Calculated results with some random noise added

compound, space group, case, functional, remark, result
GeO2, -, "diffusing La interstitials in the +3 charge state, rutile", approximate r2SCAN, "r2SCAN's barrier changed by -0.31 eV from the smaller supercell to the larger, so it may not be converged in the cell's size; In r2SCAN a form with the displaced host atom further from the guest, or the host further rearranged, lies up to 0.1 eV below the lowest compact form", kinetic barrier to long-range diffusion (in all three dimensions) 2.06 eV
zinc-blende InP, F-43m, nearest-neighbour configuration of Zn substituting for In and Be at a site normally held by In, approximate HSE06, -, binding energy of the complex formed via Be_In(-1) + Zn_In(-1) → Be_In–Zn_In(-2) -0.28 eV
α-Al2O3, R-3c, substitutional Zn on the Al site next to substitutional Mg on the Al site, approximate HSE06, -, "binding energy, neutral complex from neutral partners 0.26 eV"
BN, -, "Zr on interstitial sites [+4], zinc-blende", approximate r2SCAN, "In r2SCAN a form with the displaced host atom further from the guest, or the host further rearranged, lies up to 0.6 eV below the lowest compact form", hopping barrier for long-range diffusion (in all three dimensions) 3.51 eV